Estimates, from a fitted model

# ML-estimated band-gap energy [eV]; ML-estimated formation enthalpy [eV per atom]; ML-estimated heat conductivity [W/(m K)]
SbSi5S8: 2.72, -0.69, 2.40
Ba3Zn4P4O17: 5.45, -2.74, 1.80
In0.24Al0.76As0.134Sb0.866: 1.37, -0.27, 5.1
Cs2AgBi0.51Sb0.49Br6: 2.15, -1.24, 0.331
Ga0.635Cu0.665Ge0.36Se1.3S0.7 (No. 122): 1.77, -0.56, 1.81
Zn0.95In0.1P0.05Se0.9: 2.11, -0.78, 3.00
SrCe(PS4)2: 2.62, -1.24, 1.13
YPS2O8: 6.56, -2.28, 2.30
CsAsP2S6: 2.79, -0.58, 0.96
Fe0.94Al0.06Cl3: 2.24, -1.08, 1.90
Li6Al4Ir3O15: 0.95, -2.25, 4.92
RbTbSiSe4: 2.63, -1.44, 0.92
V3IrS9 (P-1): 0.55, -0.81, 6.9
K3In1.96Au0.04Cl9: 4.08, -1.75, 0.87
AlH9N3Cl3: 6.42, -0.79, 1.74
FeGa2.8Al0.2: 0.40, -0.21, 5.1
Al1.85Fe0.15O3 (No. 12): 4.40, -3.32, 11.4
Rb2La2Sb2S9: 2.30, -1.28, 0.84
Sn0.99Si0.01Te: 0.24, -0.30, 3.18
ZrAgBiS4: 1.30, -0.89, 0.75
CaY0.5Ho1.5NiO5: 3.00, -3.14, 2.35
Si2.55C0.45N4: 5.46, -1.01, 18.2
YP0.97B0.03S: 1.43, -1.73, 2.72
Na2Sb3: 0.66, -0.28, 1.28
MnSb2(H4S3)6: 2.52, -0.30, 1.42
KDyTe4: 0.92, -1.04, 1.05
Zn0.36Cu0.64O: 1.44, -1.09, 4.77
SnCo6As4Br6: 1.19, -0.48, 2.06
CdS0.5O0.5: 1.95, -1.02, 6.8
Y0.96Dy0.04VO4: 3.76, -3.20, 8.9
KIn0.19Te1.81O6: 2.03, -1.37, 2.91
Cu0.5Mn0.5Br: 3.59, -0.86, 1.41